Estimated by a model fitted to DFT

compound, symmetry, system, method, migration barrier [eV]
silicon carbide, "F-43m, #216", "phosphorus interstitial migration, 3C, q=+1", surrogate DFT-r2SCAN, 1.89